crystal & symmetry & functional & single-crystal elastic constant C12 [GPa] \\
\hline
Se$_4$Ir$_3$Bi & Pmm2 & ML-r2SCAN & 66 \\
Ti$_2$IrLiSb$_2$ & R3m & ML-r2SCAN & 80 \\
CoZn$_{12}$ & I4$_1$/amd & ML-r2SCAN & 68 \\
Ba$_3$Nd$_2$Ga$_{12}$Pb$_2$ & Cc & ML-r2SCAN & 32 \\
Y$_2$Ru$_3$Sn & R$\bar{3}$m & ML-r2SCAN & 116 \\
Y$_{10}$RuCd$_3$ & P6$_3$/mmc & ML-r2SCAN & 37 \\
La$_2$Ru$_2$Si$_2$S & C2/m & ML-r2SCAN & 64 \\
ScZr12Ca3 & P4/mmm & ML-r2SCAN & 41 \\
Y$_5$PtSe$_4$ & I4/mmm & ML-r2SCAN & 73 \\
1:2 ordered perovskite Sr$_3$NiTa$_2$O$_9$ & - & ML-r2SCAN+U & 101 \\
Er3Ru20S6 & Fm-3m & ML-r2SCAN & 157 \\
Ni$_2$MnSnO$_6$ & P4/mmm & ML-r2SCAN+U & 123 \\
ErNb$_3$O$_9$ & P2$_1$/c & ML-r2SCAN & 76 \\
Y$_3$PdIn$_3$Ge$_2$ & P$\bar{6}$2m & ML-r2SCAN & 65 \\
La$_8$Y & C2 & ML-r2SCAN & 15 \\
V$_4$AgIn$_5$ & C2 & ML-r2SCAN & 51 \\
Ta$_4$IrNi & I422 & ML-r2SCAN & 202 \\
Sc$_2$PTe & P6$_3$/mmc & ML-r2SCAN & 48 \\
Na$_3$CeY$_2$S$_6$ & C2/m & ML-r2SCAN & 29 \\
Sr$_6$La$_{14}$YZn$_4$Sn & P$\bar{4}$3m & ML-r2SCAN & 18 \\
Y$_4$ZrAu$_5$ & P4/mmm & ML-r2SCAN & 82 \\
CdAgLiGeSe$_4$ & C2 & ML-r2SCAN+rVV10 and r2SCAN & 34 \\
CdPo & F$\bar{4}$3m & ML-r2SCAN+rVV10 & 33 \\
HfZr$_4$Re$_6$Ni$_3$W$_2$ & P$\bar{4}$ & ML-r2SCAN & 183 \\
HfTi$_{15}$Zn$_{28}$Ir$_7$Pd$_7$ & Pm$\bar{3}$m & ML-r2SCAN & 135 \\
Sr$_4$SbPO & I4mm & ML-r2SCAN+rVV10 & 26 \\
Ga2CO & P-4m2 & ML-r2SCAN & 82 \\
Ba4Mg6Nb6V2CuPt4 & P-62m & ML-r2SCAN & 48 \\
Ge3NiGa2 & P4/mmm & ML-r2SCAN & 71 \\
Sr$_{11}$Ge$_4$N$_6$ & P4/nbm & ML-r2SCAN & 28 \\
MnCr2SO8 & Cmmm & ML-r2SCAN+U & 23 \\
Mg$_2$IrVO$_6$ & P1 & ML-r2SCAN+U & 150 \\